Surrogate-model predictions

With surrogate HSE06, we obtain for a P–Sc defect pair (P(Zr)–Sc(Zr)) in baddeleyite (O₂Zr) (remark: shallow levels aren't counted) a transition level above valence band (+1/0) of 0.71 eV.
Calculations on a Fe–O defect pair (Fe(Zn)–Oᵢ) in GaInO₄Zn (P2/m) (an ordered alloy) with surrogate HSE06 (remark: shallow levels aren't counted) yield a transition level above valence band (+1/0) of 1.96 eV.
Calculations on a Ge–Te defect pair (Ge(Ga)–Te(O)) in monoclinic Ga₂O₃ with estimated HSE06 (remark: shallow levels aren't counted) yield a transition level above valence band (+5/+3) of 0.57 eV.
With surrogate HSE06, we obtain for a Cl–Sc defect pair (Cl(C)–Sc(Si)) in 4H-CSi (remark: shallow levels aren't counted) a transition level above valence band (-1/-2) of 3.11 eV.